At the ML-r2SCAN with HSE06 band edges level, the Zr2Rh/GaAs (100) interface (remark: this method failed a lab check) shows a barrier height Φ_Bn of 0.47 eV. At the ML-r2SCAN with HSE06 band edges level, the Ca2In/ZnSe (001) interface (remark: this method failed a lab check) shows a barrier height Φ_Bn of 0.22 eV. At the ML-r2SCAN with HSE06 band edges level, the ScAu/ZnS (001) interface (remark: this method failed a lab check) shows a barrier height Φ_Bn of 0.84 eV. At the ML-r2SCAN with HSE06 band edges level, the MgRh/ZnO (10-10) interface (remark: this method failed a lab check) shows a barrier height Φ_Bn of -0.05 eV. According to ML-r2SCAN with HSE06 band edges, the LaRu2/Cd2SeTe (001) interface (remark: this method failed a lab check) has a barrier height Φ_Bn of -0.40 eV. At the ML-r2SCAN with HSE06 band edges level, the Pd3B/InP (100) interface (remark: this method failed a lab check) shows a barrier height Φ_Bn of 0.42 eV. At the ML-r2SCAN with HSE06 band edges level, LaOs2 on SiGe(110) (remark: this method failed a lab check) shows a barrier height Φ_Bn of 0.65 eV. According to ML-r2SCAN with HSE06 band edges, the Ta5B6/GaN (000-1) interface (remark: this method failed a lab check) has a barrier height Φ_Bn of 0.57 eV. At the ML-r2SCAN with HSE06 band edges level, the RhGa/AlN (0001) interface (remark: this method failed a lab check) shows a barrier height Φ_Bn of 2.49 eV. At the ML-r2SCAN with HSE06 band edges level, the TiB/ZnO (000-1) interface (remark: this method failed a lab check) shows a barrier height Φ_Bn of -0.09 eV. At the ML-r2SCAN with HSE06 band edges level, the ScPd2Ga/H-terminated diamond (100) interface (remark: this method failed a lab check) shows a barrier height Φ_Bn of 4.72 eV. At the ML-r2SCAN with HSE06 band edges level, the WB/GaSb (100) interface (remark: this method failed a lab check) shows a barrier height Φ_Bn of 0.36 eV. At the ML-r2SCAN with HSE06 band edges level, VNi3 on AlGaN2(10-10) (remark: this method failed a lab check) shows a barrier height Φ_Bn of 1.71 eV. According to ML-r2SCAN with HSE06 band edges, TiGe2 on 3C-SiC(110) (remark: this method failed a lab check) has a barrier height Φ_Bn of 0.45 eV. At the ML-r2SCAN with HSE06 band edges level, the OsB2/O-terminated diamond (111) interface (remark: this method failed a lab check) shows a barrier height Φ_Bn of 3.24 eV. According to ML-r2SCAN with HSE06 band edges, the HfRu/c-BN (001) interface (remark: this method failed a lab check) has a barrier height Φ_Bn of 3.27 eV.